# Surrogate-model predictions for possibly hypothetical materials

According to ML-r²SCAN+rVV10, amorphous Ni66H34 (at.%, 2.074 g/cc) (remark: a learned potential made the glass) has a Young's modulus of elasticity of 125 GPa.
According to ML-r²SCAN+rVV10, amorphous B0.56Si0.44O1.52N0.13 (remark: a learned potential made the glass) has a Young's modulus of elasticity of 44.0 GPa.